Estimated by a model fitted to DFT

At the ML-predicted r2SCAN+rVV10 level, Pnnm CuSe2(101) on Cmcm BaPd(010) shows a work of separation of 2.61 J/m^2.
According to ML-predicted r2SCAN+rVV10, HfO<sub>2</sub> (010) (Pbca)/CaSb<sub>2</sub>O<sub>6</sub> (10-12) has a work of separation of 1.74 J/m^2.